Estimated by a model fitted to DFT

ML-predicted r2SCAN+rVV10 run on SrRuO3(010)/LiBr(100) (remark: this method failed a lab check: work of separation) finished: work per unit area to separate the interface into two free surfaces = 1.1 J m⁻²
ML-predicted r2SCAN+rVV10 run on TiGa3(101)/K3P(0001) (remark: this method failed a lab check: work of separation) finished: work per unit area to separate the interface into two free surfaces = 0.7 J m⁻²
ML-predicted r2SCAN+rVV10 run on I4/mmm TiAl3(001) on Pm-3m MgAu(100) finished: work per unit area to separate the interface into two free surfaces = 2.7 J m⁻²
ML-predicted r2SCAN+rVV10 run on Ti5Al2C3(0001)/TlErS2(0001) (remark: this method failed a lab check: work of separation) finished: work per unit area to separate the interface into two free surfaces = 1.5 J m⁻²
ML-predicted r2SCAN+rVV10 run on NbAu2(11-20)/Li(110) finished: work per unit area to separate the interface into two free surfaces = 2.6 J m⁻²
ML-predicted r2SCAN+rVV10 run on LaGa2(10-11)/SrMg2As2(0001) (remark: this method failed a lab check: work of separation) finished: work per unit area to separate the interface into two free surfaces = 1.1 J m⁻²
ML-predicted r2SCAN+rVV10 run on CaS(100)/CaF2(111) finished: work per unit area to separate the interface into two free surfaces = 0.4 J m⁻²
ML-predicted r2SCAN+rVV10 run on Ti5Te4(110)/Bi2Te2Se(0001) (remark: this method failed a lab check: work of separation) finished: work per unit area to separate the interface into two free surfaces = 0.4 J m⁻²
ML-predicted r2SCAN+rVV10 run on Pt2B(0001)/V(110) finished: work per unit area to separate the interface into two free surfaces = 5.2 J m⁻²
ML-predicted r2SCAN+rVV10 run on Ho(10-11)/Mo3Ga(111) finished: work per unit area to separate the interface into two free surfaces = 3.8 J m⁻²
ML-predicted r2SCAN+rVV10 run on YIr2(100)/LaNi2(100) finished: work per unit area to separate the interface into two free surfaces = 4.3 J m⁻²
ML-predicted r2SCAN+rVV10 run on FeRh(100)/Ba2MgWO6(100) (remark: this method failed a lab check: work of separation) finished: work per unit area to separate the interface into two free surfaces = 3.7 J m⁻²
ML-predicted r2SCAN+rVV10 run on Pm-3m SrZrO3(100) on I-42m Cu2CdSiTe4(001) finished: work per unit area to separate the interface into two free surfaces = 0.8 J m⁻²
ML-predicted r2SCAN+rVV10 run on K(110) on a SrHfO3(001) substrate (remark: this method failed a lab check: a work of adhesion's change between two substrates) finished: reversible work per unit area to separate the interface into two free surfaces = 0.6 J m⁻²
ML-predicted r2SCAN+rVV10 run on Cu3Au(111) on a HfN(110) substrate (remark: this method has passed no lab check, and failed one on pairs that react) finished: reversible work per unit area to separate the interface into two free surfaces = 3.1 J m⁻²
ML-predicted r2SCAN+rVV10 run on Ti2GaC(0001)/Ta3B2(100) finished: work per unit area to separate the interface into two free surfaces = 4.6 J m⁻²